Learned estimates of DFT results (not simulated directly).

With ML-r2SCAN on a learned potential's paths, we obtain for Si migration by the vacancy mechanism in VMoSi [P-62m] (path: the easiest) a migration barrier of 1.34 eV.
With ML-r2SCAN on a learned potential's paths, we obtain for germanium vacancy diffusion in SmNiGe₂ [Cmcm, no. 63] (path: the easiest) a migration barrier of 0.90 eV.